Approximate values: calculated results with some random noise added.

If you need the segregation energy from the bulk for P for Si in plane 2 (site 2, with 1 Ti and 4 Si as neighbours) at a contact of amorphous Ti0.50Si0.50 on Si, sample 7, approximate HSE06 (VASP, unrelaxed, k points: 2) gives -0.4 eV.
The segregation energy from the bulk obtained with approximate r²SCAN (VASP, relaxed) for Se substituting for Ge in the amorphous Ti<sub>0.50</sub>(Si,Ge)0.50 contact film on Si<sub>0.5</sub>Ge<sub>0.5</sub> (site 5 with 3 Ti, 1 Ge and 1 Si neighbors, wide sample 10) is -2.83 eV.
Our approximate r²SCAN (Ansatz, unrelaxed, k points: 4) estimate of the segregation energy from the bulk for P_Si at the a-Ti<sub>0.50</sub>(Si,Ge)0.50/Si<sub>0.5</sub>Ge<sub>0.5</sub> contact (sample 4, plane 1, site 1, neighbors: 2 Ti, 1 Ge, 3 Si) is about -0.8 eV.
Note that the approximate HSE06 (VASP, unrelaxed) segregation energy from the bulk for a-Co<sub>0.50</sub>Si<sub>0.50</sub>/Si interface model 2 with P_Si in plane 4 (site 3, 4 Si in the first shell) is about -0.68 eV.
Here the segregation energy from the bulk for interstitial Ga in the amorphous film of an a-Ti<sub>0.50</sub>Si<sub>0.50</sub>/Si contact (site 1, 2 Ti and 8 Si neighbors, sample 10) is given by approximate r²SCAN (VASP, relaxed) as -0.51 eV.
The segregation energy from the bulk that approximate r²SCAN (VASP, relaxed) assigns to substitutional Ga on Si site 4 (4 Ti and 4 Si neighbors) in layer 1 of the a-Ti<sub>0.50</sub>Si<sub>0.50</sub>/Si interface (sample 3) is -1.21 eV.
Applied to B for Si in plane 2 (site 5, with 4 Si as neighbours) at a contact of amorphous Ti0.50Si0.50 on Si, wide sample 6, approximate r²SCAN (VASP, relaxed) gives the segregation energy from the bulk as -0.4 eV.
Within the approximate HSE06+SOC approximation, the segregation energy from the bulk for substitutional Al on Si site 3 (1 Ti and 4 Si neighbors) in layer 2 of the a-Ti<sub>0.62</sub>Si<sub>0.38</sub>/Si interface (sample 1) takes the value -1.00 eV.
